- Tm2ZnS4 (I-43m): ML-DFT (r2SCAN) bulk modulus B 77 GPa